A fitted model's guesses for materials that may not exist:

## Na3VO4 in P6_3mc, hexagonal, (11-20)-oriented surface, from the bulk band edges
ML-r²SCAN results
ionization potential: 5.2 eV

## TiIrP in F-43m, cubic, (1 1 0)-oriented surface, from the bulk band edges
ML-r²SCAN results
ionization potential: 4.3 eV